These calculated values have been blurred a little, so none is exact

At the approximate HSE06 level, Pd atom at an interstitial site, q = 0 in wurtzite AlN shows a migration enthalpy (within the (0 0 1) plane) of 0.92 eV.
At the approximate r2SCAN level, Co on interstitial sites carrying total charge 0 in WSe2 (P63/mmc) (bulk 2H, unpaired electrons: 1) (remark: At the lowest form or the saddle a carrier is only weakly bound, and spreads over much of the supercell) shows an energy barrier for diffusion (excluding formation) (within the (0 0 1) plane) of 1.28 eV.
According to approximate r2SCAN, Cl atom at an interstitial site in the -1 charge state in AlAs (F-43m) (zinc-blende) (remark: r2SCAN's barrier changed by -0.40 eV from the smaller supercell to the larger, so it may not be converged in the cell's size) has an activation energy for migration (in all three dimensions) of 1.37 eV.
According to approximate r2SCAN, mobile interstitial Li with charge +1 in BN (F-43m) (zinc-blende) has a migration barrier (in all three dimensions) of 1.7 eV.